Approximate values: calculated results with some random noise added.

For Br in an interfacial interstitial site of the Ge-on-Si0.25Ge0.75(001) heterostructure (0.79×10¹⁴/cm²) (remark: the alloy is an ordered stand-in), the approximate DFT-r2SCAN segregation energy (from the interior of Ge) is -0.09 eV.
Q: What is the approximate DFT-r2SCAN segregation energy per defect for Ru (20-23) GB with C_i (site 3) + S_Ru (loose site) + vacancy V_Ru (tight site)? A: -1.26 eV.
Method: approximate LDA (Quantum ESPRESSO, on a learned potential's structure); property: segregation energy per defect; structure: a Σ3(111) grain boundary in Cu, second form, with C in hole 1, in a 6-fold cell; value: about -0.32 eV.
The approximate r²SCAN (VASP, relaxed) number for the segregation energy from the bulk of the Sb-for-Si substitution in layer 2 of a-Ti0.50Si0.50/Si interface sample 14 (site 3, NN: 2 Ti + 4 Si) is -1.20 eV.
Approximate r²SCAN+rVV10 with HSE06 band edges | monoclinic PrCuS2(001) with a triclinic Te3SeO8(001) overlayer (remark: 4f levels left out) | conduction offset (film less substrate) | about -0.54 eV
The valence offset (film less substrate) that approximate r²SCAN+rVV10 with HSE06 band edges assigns to Pmn21 Ag3PSe4(110) on P21/c HfO2(10-1) is 1.58 eV.
Modelling a Σ9(221) grain boundary in Co with B at interstitial site 1 with approximate r²SCAN (VASP), one finds that the segregation energy per defect is -1.7 eV.
The predicted energy relative to the main interface site (in place of Si, in the interior of Si) for Bi in place of Ge or Si at the interface of Ge on Si(001) (1.69×10¹⁴ per cm²), using approximate DFT-r2SCAN, is about -0.02 eV.
The value we adopt for the approximate DFT-r2SCAN partition energy (inside Si0.75Ge0.25 less inside Si) of the Si0.75Ge0.25/Si(110) heterojunction with Cu incorporated interstitially at the interface (1.19×10¹⁴/cm²) (remark: the alloy is an ordered stand-in) is about 0.01 eV.
